Output of a DFT surrogate for real and hypothetical materials.

Within ML-r²SCAN+rVV10, RbCsNa$_2$Br$_4$ (P2/m) is found to have a hole DOS effective mass of 4.2 mₑ.

HfNbMnFe (F-43m) was studied in ML-r²SCAN, where its free-carrier plasma energy without interband screening equals 3.27 eV.